Estimated by a model fitted to DFT

## Ti₂AlC(0001) covered by PrH₂(110)
estimated r²SCAN+rVV10 results
work of separation W_sep: 2.28 J/m²

## CoAl(110) covered by MoN(112̄0)
estimated r²SCAN+rVV10 results
work of separation W_sep: 3.3 J/m²

## Mo₂GaC(0001) covered by CoSn₂(100)
estimated r²SCAN+rVV10 results
work of separation W_sep: 3.1 J/m²

## MnPt(110) covered by MgB₂(101̄0)
estimated r²SCAN+rVV10 results
work of separation W_sep: 3.66 J/m²

## V₂GaC(0001) covered by Zr₅Al₃C(101̄1)
estimated r²SCAN+rVV10 results
work of separation W_sep: 3.94 J/m²

## hexagonal BN(0001) covered by Ti₅Si₃(0001)
estimated r²SCAN+rVV10 results
remark: this method failed a lab check: work of separation
work of separation W_sep: 0.78 J/m²

## PrB₆(111) covered by ZrTe₃(001)
estimated r²SCAN+rVV10 results
work of separation W_sep: 0.55 J/m²

## P6/mmm YCu5(10-10) on I4/mmm ZrAl3(001)
estimated r²SCAN+rVV10 results
work of separation W_sep: 3 J/m²

## Pd(111) on LaGaO3(120) (orthorhombic perovskite structure)
estimated r²SCAN+rVV10 results
remark: this method failed a lab check: a work of adhesion's change between two substrates
work of separation W_sep: 1.47 J/m²

## LiF(100) covered by Co₂B(110)
estimated r²SCAN+rVV10 results
remark: this method failed a lab check: work of separation
work of separation W_sep: 0.61 J/m²

## I4/m Ti5Se4(110) on Fm-3m Th(100)
estimated r²SCAN+rVV10 results
work of separation W_sep: 1.73 J/m²

## Ti₆O(101̄0) covered by LuIr₂(111)
estimated r²SCAN+rVV10 results
work of separation W_sep: 5.49 J/m²

## Fe(110)/layered boron nitride-type BN(0001) interface
estimated r²SCAN+rVV10 results
remark: this method failed its lab check
work of separation W_sep: 0.8 J/m²

## Ba₂NF(101̄4) covered by Sc₅Si₃(101̄0)
estimated r²SCAN+rVV10 results
remark: this method failed a lab check: work of separation
work of separation W_sep: 1.45 J/m²

## ZnGa₂O₄(111) covered by Zr₃O(0001)
estimated r²SCAN+rVV10 results
remark: this method failed a lab check: work of separation
work of separation W_sep: 3.65 J/m²

## Im-3m W(111) on P63/mmc TaS2(0001)
estimated r²SCAN+rVV10 results
work of separation W_sep: 2.42 J/m²

## Pmmn CuTe(001) on Pnnm CrB4(101)
estimated r²SCAN+rVV10 results
work of separation W_sep: 0.75 J/m²

## VNi₃(101) covered by ThNi₂(101̄0)
estimated r²SCAN+rVV10 results
work of separation W_sep: 5.2 J/m²

## Nb₄N₅(100) covered by TiSi₂(010) (Fddd)
estimated r²SCAN+rVV10 results
work of separation W_sep: 2.37 J/m²

## TaSi₂(101̄1) covered by ZrPtGe(001)
estimated r²SCAN+rVV10 results
work of separation W_sep: 3.35 J/m²

## P4/mbm Hf3Si2(110) on Pnma Co2Si(001)
estimated r²SCAN+rVV10 results
work of separation W_sep: 4.86 J/m²

## BaMg₂Bi₂(0001) covered by cubic CdS(111)A
estimated r²SCAN+rVV10 results
work of separation W_sep: 0.92 J/m²

## Mo(100) covered by Tm(0001)
estimated r²SCAN+rVV10 results
work of separation W_sep: 3.67 J/m²

## Nb₆C₅(111̄) covered by LaRh₂(111)
estimated r²SCAN+rVV10 results
work of separation W_sep: 3.15 J/m²